Task: estimate the ML-r²SCAN+rVV10 result for hexagonal BaLaO2 in P63/mmc, No. 194.
Answer: interband imaginary permittivity ε″ at 1 eV 4.82

Task: estimate the ML-r²SCAN result for hexagonal CaMgZn in P-62m, No. 189.
Answer: interband imaginary permittivity ε″ at 1 eV 28.2

Q: What does ML-r²SCAN give for tetragonal ZrCo2IrB in P4/mmm, No. 123?
A: The interband imaginary permittivity ε″ at 1 eV is 26.8.

Task: estimate the ML-r²SCAN result for tetragonal Ta5Ba4Ir in P4/mmm, No. 123.
Answer: interband imaginary permittivity ε″ at 1 eV 25.1

Task: estimate the ML-r²SCAN+rVV10 result for Tb6Bi2TeSe3 in P-62m.
Answer: interband imaginary permittivity ε″ at 1 eV 14.8

Q: What does ML-r²SCAN give for tetragonal CeAuSi in I41md, No. 109?
A: The interband imaginary permittivity ε″ at 1 eV is 29.5.

Q: What does ML-r²SCAN give for trigonal HfW3Cr8 in P3m1, No. 156?
A: The interband imaginary permittivity ε″ at 1 eV is 44.9.

Q: What does ML-r²SCAN give for orthorhombic ScMg5Cu2 in Immm, No. 71?
A: The interband imaginary permittivity ε″ at 1 eV is 35.9.